Machine-learning estimates, not calculations

Compound & Space group & Case & Functional & Remark & Result \\
\hline
monoclinic hafnium dioxide & P2₁/c, monoclinic & defect pair of an interstitial N atom and a Re atom occupying a Hf lattice site & surrogate DFT-HSE06 & - & binding energy (positive if they attract) (Re_Hf(-1) + N_i(-3) → Re_Hf–N_i(-4)) -0.04 eV \\
cubic Sc2O3 & Ia-3 & Lu on Sc's site next to interstitial Cl & ML-estimated DFT-HSE06 & shallow levels aren't counted & transition level above valence band (0/-1) 3.89 eV \\
zinc-blende gallium(III) antimonide & - & interstitial Ni diffusion, q = +2 & ML-estimated DFT-r2SCAN & - & migration barrier 0.57 eV \\
zinc-blende ZnSe & - & vacancy-assisted diffusion of substitutional Fe on Zn sites, q = -2 & ML-estimated DFT-r2SCAN & - & migration barrier 1.34 eV \\